Machine-learning estimates, not calculations

According to ML-predicted r2SCAN+rVV10, Ti5Al2C3(0001) grown on Rb2PtC2(10-10) (remark: this method failed a lab check: work of separation) has a work of separation of 0.39 J/m². At the ML-predicted r2SCAN+rVV10 level, TaO2(100) grown on HfB2(0001) shows a work of separation of 3.34 J/m². According to ML-predicted r2SCAN+rVV10, Ta2C(01-11) grown on BaPd(010) has a work of separation of 1.36 J/m². According to ML-predicted r2SCAN+rVV10, Pm-3m BaMoO3(100) on P-3m1 Sc2C(0001) has a work of separation of 3.02 J/m². At the ML-predicted r2SCAN+rVV10 level, the interface between Tl(0001) and C(0001) (graphite type) (remark: this method failed its lab check) shows a work of separation of 0.41 J/m². According to ML-predicted r2SCAN+rVV10, CdSnAs2(101) grown on cubic GaN(110) has a work of separation of 0.73 J/m². At the ML-predicted r2SCAN+rVV10 level, P213 RuSi(100) on Fm-3m CaF2(111) shows a work of separation of 0.55 J/m². According to ML-predicted r2SCAN+rVV10, R-3 SbI3(01-12) on P-3m1 BaMg2Sb2(0001) has a work of separation of 0.53 J/m².